Estimated by a model fitted to DFT

Si (Fd-3m), Be on interstitial sites carrying total charge 0, diamond-cubic
functional: estimated r2SCAN
kinetic barrier to long-range diffusion: 0.61 eV

diamond, iodine replacing a carbon atom next to a carbon interstitial
functional: ML-HSE06
binding energy (attraction positive) for I_C(+3) + C_i(0) → I_C–C_i(+3): 1.76 eV